Rough figures, taken from calculations and perturbed at random

* wurtzite GaN, complex of Be in place of one Ga atom and Zn in place of one Ga atom: approximate HSE06 (remark: the host may rearrange around Be_Ga–Zn_Ga(+1)) Fermi-level-dependent binding energy at the valence band's top 0.53 eV
* h-BN [P63/mmc], nearest-neighbor pair of O substituting for N and Be in place of one B atom: approximate HSE06 energy gain upon Be_B(-1) + O_N(+1) → Be_B–O_N(0) 1.98 eV
* monoclinic HfO2 [P21/c], single Sr atom replacing Hf directly beside one Lu atom in place of a host Hf atom: approximate HSE06 (remark: the host may rearrange around Lu_Hf–Sr_Hf(0); the host may rearrange around Sr_Hf(+1)) fixed-charge binding energy for Lu_Hf(-1) + Sr_Hf(+1) → Lu_Hf–Sr_Hf(0) 0.74 eV
* Si2N2O [Cmc21], nearest-neighbour configuration of a vacancy on the O sublattice and the H interstitial: approximate HSE06 (remark: v_O–H_i(+3) is lower with its parts further apart) binding energy of the complex formed via v_O(+2) + H_i(+1) → v_O–H_i(+3) -2.22 eV
* bixbyite In2O3, nearest-neighbor pair of a Si_In substitution and a Ge_In substitution: approximate HSE06 association energy for Ge_In(+1) + Si_In(+1) → Ge_In–Si_In(+2) 0.2 eV
* monoclinic ZrO2, C on O's site next to Ge on Zr's site: approximate HSE06 E_B (neutral) 2.12 eV
* zinc-blende InP [F-43m], Be on In's site next to interstitial H: approximate HSE06 binding energy (positive if they attract) (between neutral defects) 2.77 eV
* fluorite CaF2, complex of an empty Ca lattice site and O at a site normally held by F at nearest-neighbour separation: approximate HSE06 (remark: O_F–v_Ca can rearrange into a lower defect; the host may rearrange around O_F(+2); the host may rearrange around v_Ca(+1); a lower state of v_Ca(+1) may be missing) binding energy with the Fermi level at the host's own trapped hole's level 2.41 eV
* α-Al2O3 [R-3c], C substituting for O paired with Ca replacing an Al atom: approximate HSE06 (remark: the host may rearrange around C_O–Ca_Al(+2)) complex binding energy, C_O(+3) + Ca_Al(-1) → C_O–Ca_Al(+2) 2.03 eV
* β-Si3N4, one O atom in an interstitial position paired with substitutional P on the Si site at nearest-neighbour distance: approximate HSE06 binding energy, neutral complex from neutral partners 3.45 eV
* bulk 2H-WSe2, phosphorus substituting for selenium next to a vacant selenium site: approximate HSE06 binding energy with the Fermi level at the valence band's top 0.49 eV
* 4H-SiC, nearest-neighbor pair of a Si atom occupying a C site and C replacing a Si atom: approximate HSE06 charge-conserving binding energy for C_Si(0) + Si_C(+1) → C_Si–Si_C(+1) 2.02 eV
* HfSiO4 [I41/amd], N_O substitution paired with a Ti atom occupying a Hf site: approximate HSE06 binding energy associated with N_O(+1) + Ti_Hf(0) → N_O–Ti_Hf(+1) 0.85 eV
* silicon, Se_Si-V_Si complex: approximate HSE06 binding energy (positive if they attract) (Se_Si(+1) + v_Si(0) → Se_Si–v_Si(+1)) 2.24 eV
* wurtzite AlN, Ca on Al's site next to a vacancy of N: approximate HSE06 fixed-charge binding energy for Ca_Al(-1) + v_N(+1) → Ca_Al–v_N(0) 2.16 eV
* bixbyite Y2O3, complex of F substituting for O and a missing O atom: approximate HSE06 binding energy (positive if they attract) (Fermi level at the host's own trapped hole's level) -0.27 eV